Neural-network predictions for known or invented materials (not first-principles results)

the MgBeSiS4 (110) surface (space group I-4) was studied in ML-r2SCAN+D4, where its surface energy σ equals 0.67 J m-2.
Within ML-DFT (PBEsol), the Hf5Si8Ru5 (102) surface (space group Pmm2) is found to have a surface energy σ of 2.05 J m-2.